1. orthorhombic Y₅Si₄ [Cmce]: ML-r2SCAN (remark: without LO-TO splitting) maximum zone-center phonon frequency (no LO-TO splitting) 342 cm^-1